Estimated by a model fitted to DFT

compound, theory, remark, ideal work of separation [J/m^2]
NbB₂(101̄1) [P6/mmm]/Rb₂CaH₄(001) [I4/mmm], ML-r2SCAN+rVV10, this method failed a lab check: work of separation, 0.73
CaTi₂O₄(010) [Cmcm]/CuSe₂(001) [Pnnm], ML-r2SCAN+rVV10, -, 2.26
rutile-structured MgF₂(100)/K(110) interface, ML-r2SCAN+rVV10, this method failed a lab check: a work of adhesion's change between two substrates, 0.39
Ti₅Si₃(101̄0) [P6₃/mcm]/RbSmSe₂(101̄4) [R3̄m], ML-r2SCAN+rVV10, this method failed a lab check: work of separation, 1.67
Zr₃Si(100) [P4₂/n]/HoHg(110) [Pm3̄m], ML-r2SCAN+rVV10, -, 2.67
P6/mmm SrPd5(10-10) on I-4 ZnGa2Se4(100), ML-r2SCAN+rVV10, this method failed a lab check: work of separation, 1.18
ZrSi₂(010) [Cmcm]/LaTe(100) [Fm3̄m], ML-r2SCAN+rVV10, -, 1.95
YAlO₃(100) [Pnma]/Ca₂Si(011) [Pnma], ML-r2SCAN+rVV10, -, 1.38